Estimated by a model fitted to DFT

With ML-estimated r2SCAN+rVV10, we obtain for a film of body-centered tetragonal In(101) on hexagonal Pm(0001) an interfacial work of separation of 2.11 J m⁻².
With ML-estimated r2SCAN+rVV10, we obtain for the Hf(0001)–Ti-terminated Ti2SnC(0001) (211 MAX structure) interface (remark: this method has passed no lab check, and failed one on pairs that react) an interfacial work of separation of 4.02 J m⁻².
With ML-estimated r2SCAN+rVV10, we obtain for I41/amd Sn(110) on Pnma PdGe(101) an interfacial work of separation of 1.77 J m⁻².
With ML-estimated r2SCAN+rVV10, we obtain for a film of TiSi2-type RuAl2(111) on tetragonal AlGaAs2(100) [zincblende (110)] an interfacial work of separation of 1.64 J m⁻².